Output of a DFT surrogate for known or invented materials

- ScPdSb [F-43m, cubic], substitutional Se on the Sb site: ML-r2SCAN with HSE06 band edges (remark: further charges may be stable) transition level ε(1+/0) measured from the VBM 0.38 eV